Predictions of a model fitted to DFT for materials that may not exist.

[ML-DFT-HSE06] non-crystalline Ti0.71Te0.29O2 (remark: a learned potential made the glass): predicted bandgap energy with band tails included = 3.5 eV
[ML-DFT-r2SCAN] Ca1 O2 Rb2 (space group I-42d): G = 12 GPa
[ML-DFT-r2SCAN] PdCrO2 delafossite (01-12): work function φ = 4.7 eV
[ML-DFT-HSE06] potassium magnesium fluoride (space group Pm-3m), O_F (remark: further charges may be stable): donor level (0/+) above E_v = 1.6 eV
[ML-DFT-r2SCAN] Ag9 Ga5 Pd2 Te2 (space group P4mm): ΔH_f = -0.1 eV atom⁻¹
[ML-DFT-HSE06] Cd3 Ga1 Te4 (space group Pmn2_1): predicted E_g = 0.0 eV
[ML-r²SCAN+rVV10] Ag1 Bi1 Ca1 (space group Pnma): plasma frequency = 0.8 eV
[ML-DFT-r2SCAN] Ca1 La2 Zn1 (space group P4/mmm): G = 17 GPa